Approximate values: calculated results with some random noise added.

The approximate HSE prediction for the association energy (neutral defects, > 0 is attractive) of As on Ga's site next to Be on Ga's site in zinc-blende GaAs (F-43m) is about 1.0 eV.
The approximate HSE E(impurity at interface) − E(impurity in bulk Si) for the Si0.5Ge0.5/Si(111) interface containing O interstitials (1.95×10¹⁴ per cm²) (remark: the alloy is an ordered stand-in) is -0.32 eV.
The approximate HSE number for the bulk-to-interface segregation energy ΔE_seg (GaAs bulk reference) of substitutional Te on the As site at the In0.25Ga0.75As/GaAs(001) interface (1.56×10¹⁴ per cm²) is about -0.04 eV.
The bulk-to-interface segregation energy ΔE_seg (GaAs bulk reference) obtained with approximate r²SCAN for Bi in place of As or P at the interface of In0.5Ga0.5P on GaAs(001) (0.78×10¹⁴ per cm²) is -0.1 eV.
For an oxygen–gallium defect pair (O_{i}–Ga_{Al}) in sapphire (Al2O3), we find the approximate r²SCAN ε(0/2-) − Ev to be 3.52 eV.
For a system consisting of a selenium–niobium defect pair (Se_{S}–Nb_{Mo}) in molybdenite (MoS2) (No. 194), the approximate HSE association energy (neutral defects, > 0 is attractive) is -0.5 eV.
Method: approximate HSE; property: association energy (neutral defects, > 0 is attractive); structure: a tantalum–scandium defect pair (Ta_{Hf}–Sc_{Hf}) in monoclinic HfO2 (No. 14); value: 4.32 eV.
